Nb₂Pb₃GeO₉ [P3̄m1] / ML-r2SCAN+U / vibrational free energy (50 K): 53.0 meV/atom
Ag₃Ga₅ZrY₄ [P6̄m2] / ML-r2SCAN / vibrational free energy (50 K): 23.7 meV/atom
NiNbHf₂ [C2/m] / ML-r2SCAN / vibrational free energy (50 K): 23.4 meV/atom
Cd2H4IN2Cl [P-1] / ML-r2SCAN+rVV10 / vibrational free energy (50 K): 150.3 meV/atom
Sr₂Ge₃Pt₃O₈ [C2/c] / ML-r2SCAN+rVV10 / vibrational free energy (50 K): 58.5 meV/atom
BaSbAgO3 [P21/m] / ML-r2SCAN / vibrational free energy (50 K): 43.0 meV/atom
LuTaO4 [I41/a] / ML-r2SCAN / vibrational free energy (50 K): 66.4 meV/atom
BiInCrS3 [P-1] / ML-r2SCAN / vibrational free energy (50 K): 30.3 meV/atom
Al₄Sb₃P [P4̄3m] / ML-r2SCAN+rVV10 / vibrational free energy (50 K): 41.1 meV/atom
BaBe₄F₁₀ [I4/m] / ML-r2SCAN / vibrational free energy (50 K): 76.0 meV/atom
Nb₃Sr₆O₁₄ [P3] / ML-r2SCAN / vibrational free energy (50 K): 55.7 meV/atom
Re₃MgO₅ [Cmcm] / ML-r2SCAN+U / vibrational free energy (50 K): 66.8 meV/atom
OsSr₂O₄ [I4₁/acd] / ML-r2SCAN / vibrational free energy (50 K): 52.2 meV/atom
WAgAsO₆ [I4₁/a] / ML-r2SCAN / vibrational free energy (50 K): 70.2 meV/atom
VTi₇P₈ [Fm3̄m] / ML-r2SCAN / vibrational free energy (50 K): 49.1 meV/atom
LaBi₃S₆ [P2₁/m] / ML-r2SCAN+rVV10 / vibrational free energy (50 K): 28.1 meV/atom
Al₂Ag₂Te₃Se [C2] / ML-r2SCAN+rVV10 / vibrational free energy (50 K): 26.1 meV/atom
ScMgON [Pca2₁] / ML-r2SCAN / vibrational free energy (50 K): 71.9 meV/atom
Cs₂SiO₂N₂H₄ [P2₁/c] / ML-r2SCAN / vibrational free energy (50 K): 160.2 meV/atom
Pt₂Ru₂IrZnNb₂ [P31m] / ML-r2SCAN / vibrational free energy (50 K): 28.0 meV/atom
VBe₄ZrY₂Ge₅ [Fddd] / ML-r2SCAN / vibrational free energy (50 K): 48.6 meV/atom
FeCoF₄ [P2₁/c] / ML-r2SCAN+U+rVV10 / vibrational free energy (50 K): 49.4 meV/atom
CaTiS₃O₁₂ [R3c] / ML-r2SCAN / vibrational free energy (50 K): 94.5 meV/atom
Fe6Co4Te3 [P63/mmc] / ML-r2SCAN / vibrational free energy (50 K): 30.3 meV/atom